Machine-learning estimates for known or invented materials (not first-principles results)

ML-r²SCAN run on ZnMo2Ti [Ama2, orthorhombic] finished: elastic constant (C66) = 67.0 GPa
ML-r²SCAN run on W2Li3N5 [I4_1, tetragonal] finished: elastic constant (C66) = 59.0 GPa
ML-r2SCAN+rVV10 run on Sn2WS5 [P21/c] finished: elastic constant (C66) = 10.2 GPa
ML-r²SCAN run on Bi4Hg3UPN [Pca2_1, orthorhombic] finished: elastic constant (C66) = 17.1 GPa